Calculated results with some random noise added

## C (Fd-3m), H_i interstitial beside Al in place of one C atom
approximate HSE06 results
binding energy at E_F = the conduction band's bottom: -1.07 eV

## silicon, P_Si-Si_i complex
approximate HSE06 results
remark: P_Si–Si_i(+1) has rearranged away from the named sites
fixed-charge binding energy (q = +1): 0.56 eV

## wurtzite ZnO (P63mc), 1NN complex of a single Ag atom replacing Zn with an empty Zn lattice site
approximate HSE06 results
pair binding energy at total charge -2: 0.58 eV

## monoclinic HfO2, N interstitial directly beside one Ta atom in place of a host Hf atom
approximate HSE06 results
remark: Ta_Hf–N_i can rearrange into a lower defect; N_i(-3) can rearrange into a lower defect; the host may rearrange around N_i(-3); N_i can rearrange into a lower defect
binding energy associated with Ta_Hf(0) + N_i(-3) → Ta_Hf–N_i(-3): 0.04 eV